# A fitted model's guesses for possibly hypothetical materials (not calculations)

- Ge₂SeS₂ (P2₁/c): ML-r2SCAN and r2SCAN+rVV10 index of refraction (n) 2.53
- LaPdGaAl4 (P4/mmm): ML-r²SCAN P-wave velocity VP 5.69 km/s
- Al3BiTe2S4 (C2), at 300 K: ML-r²SCAN lattice heat diffusivity 1.42 mm²/s
- copper gallium diselenide (110) with a strontium titanate (100) overlayer: ML-r2SCAN+rVV10 with HSE06 band edges CBM of SrTiO₃ relative to CuGaSe₂ -0.19 eV
- B₉Mo₃₄W₅₇ glass: ML-r²SCAN (remark: a learned potential made the glass) mean number of nearest neighbours 12.6
- Sr₃P₄O₁₃ (P1̄): ML-r²SCAN highest longitudinal-optic (LO) polar mode frequency 1271 1/cm
- Al₂SnB₂O₆F₂ (I4₁/amd), Cl_{O} defect: ML-r2SCAN with HSE06 band edges (remark: further charges may be stable) (0/1+) donor level below the conduction band 1.75 eV
- Ru₄Cu₅Ca₂ (Fmm2): ML-r²SCAN electronic DOS g(EF) 0.513 per eV per atom